Rough figures, taken from calculations and perturbed at random.

Note on MoSe2 on InSe (remark: this method failed a lab check: barrier for holes): valence band discontinuity ΔE_v (positive if higher in the bottom layer) with approximate r²SCAN+rVV10 with HSE06 band edges is -1.14 eV.
Q: What is the approximate PBE0 (-/2-) CTL above the VBM for a N–F defect pair (N_O–F_O) in monoclinic hafnium(IV) oxide (P21/c) (remark: at or just beyond a band edge in HSE06)? A: about 5.9 eV.
With the approximate HSE06 functional, the binding energy (neutral pair from neutral constituents, isolated defects minus complex) for a vacancy–B defect pair (V_Si–B_Ge) in zinc-blende SiGe (ordered alloy) works out to 0.2 eV.
System: Ni diffusing interstitially in monoclinic hafnium(IV) oxide (HfO2) (P21/c, monoclinic, q = +2) (remark: At the highest saddle the closed shell isn't the lowest electronic state; If the spin changes on the way, to 2 unpaired electrons, the barrier in r2SCAN could be as low as 3.27 eV; If the spin changes on the way, to 2 unpaired electrons, the barrier in HSE06 could be as low as 3.10 eV); functional: approximate r2SCAN; 3D migration energy E_m (upper bound): about 4.7 eV.
Within the approximate r²SCAN+rVV10 with HSE06 band edges approximation, the conduction band discontinuity ΔE_c (positive if higher in the top layer) for a bilayer with WTeSe on top of PtS2 takes the value about 0.6 eV.
Q: What is the approximate HSE06 binding energy (n-type limit, E_F = E_c, isolated defects minus complex) for a S–As defect pair (S_As–As_Ga) in zinc-blende gallium monoarsenide (F-43m)? A: 0.7 eV.
The approximate HSE06 + SOC valence band discontinuity ΔE_v (positive if higher in the first layer) for In0.875Al0.0625Ga0.0625Sb/In0.5625Al0.3125Ga0.125Sb, strained to In0.9375Ga0.0625Sb (001) is about 0.1 eV.
Next is Ag diffusing interstitially in hexagonal aluminium nitride (AlN) (P63mc, wurtzite, q = +1), where approximate r2SCAN puts the 3D migration energy E_m (upper bound) at 1.6 eV.
Approximate r²SCAN+rVV10 with HSE06 band edges predicts the valence band discontinuity ΔE_v (positive if higher in the film) for a Ge(100)/SrBi2Ta2O9(100) stack to be 4.22 eV.
Going by approximate HSE06, the (+/0) CTL above the VBM for a Si–Sc defect pair (Si_Hf–Sc_Hf) in m-hafnium(IV) oxide (remark: the host may rearrange around Sc_Hf–Si_Hf(+1)) should be 0.24 eV.
Using approximate r²SCAN+rVV10, we find that the work per unit area to separate the interface into two free surfaces for TaNi2(001) on top of ThOTe(001) (remark: this method failed a lab check: work of separation) is 1.12 J/m^2.
Approximate HSE06 puts the energy of an interstitial in bulk AlN relative to the main interface site for F as an interstitial at the interface of AlN on GaN(0001) (2.85×10¹⁴ per cm²) at -0.30 eV.
The table lists the approximate r²SCAN+rVV10 with HSE06 band edges valence band discontinuity ΔE_v (positive if higher in the film) for a Ba2HfS4(001)/CsHgF3(100) stack as about 0.61 eV.
What does approximate HSE06 give for the (+/-) CTL above the VBM of a H–Si defect pair (H_i–Si_Hf) in hafnon (hafnium(IV) silicate)? 3.54 eV.
Approximate r2SCAN highest solute-jump saddle-point energy E_sp for diffusion of Ti-site Zn via Ti vacancies in hexagonal titanium (Ti) (P63/mmc, hcp): 0.75 eV.
The approximate PBE0 functional places the (2-/3-) CTL above the VBM for a Ti–Si defect pair (Ti_Al–Si_Al) in alpha-aluminum(III) oxide (R-3c) at 8.5 eV.
The predicted conduction band discontinuity ΔE_c (positive if higher in the top layer) for a bilayer with WTe2 on top of PtTeSe, using approximate r²SCAN+rVV10 with HSE06 band edges, is 0.82 eV.
